Estimates, from a fitted model

SbAuCl6 (ML-estimated electron effective mass: 2.3 free electron masses)